Sr10Sm3Co6Ge4Bi8 (P1, #1) by ML-r²SCAN => enthalpy of formation -0.67 eV per atom
SrTe (100)/Na2Se (110) stack, lattice match 2 by ML-r²SCAN+rVV10 with HSE06 band edges => VBM of SrTe relative to Na2Se 0.90 eV
CdZn2Th4CaAs4N4 (P2_1, #4) by ML-r²SCAN+rVV10 => estimated E_gap 0.95 eV
Pt8Bi5B4 (Cmmm), neutral Pt vacancy, Pt-rich by ML-r²SCAN => formation enthalpy 0.85 eV